Estimates, from a fitted model

We note that P₀.₉₉Te₀.₀₁ has an ML-estimated work function φ of 3.88 electronvolts.

We note that Fe₃Rh₅ has an ML-estimated work function φ of 4.58 electronvolts.